# Estimates from a network trained on simulations for possibly hypothetical materials

ML-r2SCAN gives YZnSi₂ in I4₁/amd, #141 a figure of merit ρ0λ of 23.8 ×10⁻¹⁶ Ω m².
ML-r2SCAN predicts that La₃Ni₃Ga in Cmcm, #63 has a figure of merit ρ0λ of 19.3 ×10⁻¹⁶ Ω m².
ML-r2SCAN predicts that V₆PdBi₂ in P6̄2m, #189 has a figure of merit ρ0λ of 37.2 ×10⁻¹⁶ Ω m².
ML-r2SCAN predicts that Ce₅Ru₃Al₂ in R3, #146 has a figure of merit ρ0λ of 46.2 ×10⁻¹⁶ Ω m².
ML-r2SCAN predicts that Ba₃CaCu₅Ag in P2₁/m, #11 has a figure of merit ρ0λ of 28.0 ×10⁻¹⁶ Ω m².
ML-r2SCAN gives Tb2FeCo2 in P42/mmc a figure of merit ρ0λ of 27.8 ×10⁻¹⁶ Ω m².
ML-r2SCAN gives MnIn3Au8 in P-4 a figure of merit ρ0λ of 15.9 ×10⁻¹⁶ Ω m².
ML-r2SCAN gives PdCu₆Zn₂ in C2/m, #12 a figure of merit ρ0λ of 8.6 ×10⁻¹⁶ Ω m².
ML-r2SCAN gives ZrPd2Pt in P4/mmm a figure of merit ρ0λ of 42.0 ×10⁻¹⁶ Ω m².
ML-r2SCAN gives Ti₂N in P3̄m1, #164 a figure of merit ρ0λ of 11.3 ×10⁻¹⁶ Ω m².
ML-r2SCAN predicts that CaZn12 in I4/mmm has a figure of merit ρ0λ of 13.5 ×10⁻¹⁶ Ω m².
ML-r2SCAN+rVV10 predicts that Mn₃S₄ in Pma2, #28 has a figure of merit ρ0λ of 73 ×10⁻¹⁶ Ω m².
ML-r2SCAN+rVV10 predicts that Ca₂Ag₄InSb₃ in P4̄m2, #115 has a figure of merit ρ0λ of 31.3 ×10⁻¹⁶ Ω m².
ML-r2SCAN predicts that ScZn₁₃ in Fm3̄c, #226 has a figure of merit ρ0λ of 24.1 ×10⁻¹⁶ Ω m².
ML-r2SCAN predicts that Y₃CoSn₃ in C2/m, #12 has a figure of merit ρ0λ of 48.2 ×10⁻¹⁶ Ω m².
ML-r2SCAN predicts that Ca₈Y₂InGe₆Ir₃ in C2/m, #12 has a figure of merit ρ0λ of 32.4 ×10⁻¹⁶ Ω m².
ML-r2SCAN gives Ta2ScB6 in P6/mmm a figure of merit ρ0λ of 9.7 ×10⁻¹⁶ Ω m².
ML-r2SCAN predicts that V5W4In in P4/mmm has a figure of merit ρ0λ of 14.5 ×10⁻¹⁶ Ω m².
ML-r2SCAN gives Ga₃Cu₂N in P4₁32, #213 a figure of merit ρ0λ of 32.9 ×10⁻¹⁶ Ω m².
ML-r2SCAN predicts that ZrNb₃Rh₄ in Pmn2₁, #31 has a figure of merit ρ0λ of 15.0 ×10⁻¹⁶ Ω m².
ML-r2SCAN predicts that YInBi in P21/c has a figure of merit ρ0λ of 36.8 ×10⁻¹⁶ Ω m².
ML-r2SCAN gives NbNi4Fe4 in I4/mmm a figure of merit ρ0λ of 12.4 ×10⁻¹⁶ Ω m².
ML-r2SCAN predicts that Co7B3 in P63mc has a figure of merit ρ0λ of 17.0 ×10⁻¹⁶ Ω m².
ML-r2SCAN+rVV10 gives PaSbTe in P4/nmm, #129 a figure of merit ρ0λ of 30.1 ×10⁻¹⁶ Ω m².
ML-r2SCAN predicts that Ca2AuAg9 in R-3m has a figure of merit ρ0λ of 15.0 ×10⁻¹⁶ Ω m².
ML-r2SCAN gives La₃Ce₆Sc₂ZnSn in P3m1, #156 a figure of merit ρ0λ of 32.3 ×10⁻¹⁶ Ω m².
ML-r2SCAN gives BaVIr₆Rh₂ in P2₁/c, #14 a figure of merit ρ0λ of 14.2 ×10⁻¹⁶ Ω m².
ML-r2SCAN predicts that Mg₉In₂Fe₂Au in P4/mbm, #127 has a figure of merit ρ0λ of 23.5 ×10⁻¹⁶ Ω m².
ML-r2SCAN gives Al₂Rh₆Ir in Fmmm, #69 a figure of merit ρ0λ of 9.5 ×10⁻¹⁶ Ω m².
ML-r2SCAN predicts that Ca₄PdGe₄ in C2/c, #15 has a figure of merit ρ0λ of 34.8 ×10⁻¹⁶ Ω m².
ML-r2SCAN gives MgSc₂In₂ in P4/m, #83 a figure of merit ρ0λ of 19.9 ×10⁻¹⁶ Ω m².
ML-r2SCAN predicts that ScCo6As6 in Imm2 has a figure of merit ρ0λ of 28.4 ×10⁻¹⁶ Ω m².